hexagonal Np₃Ga₄Si₂Ni₆ in No. 194
functional: ML-r2SCAN
plasma frequency: 1.95 eV

tetragonal V₂NiRh₉ in No. 123
functional: ML-r2SCAN
plasma frequency: 4.74 eV

hexagonal AcCu₃ in No. 194
functional: ML-r2SCAN, from the Fermi surface
mean plasma frequency: 4.02 eV

rhombohedral BaPd₄In₂Sn in No. 166
functional: ML-r2SCAN
plasma frequency: 5.00 eV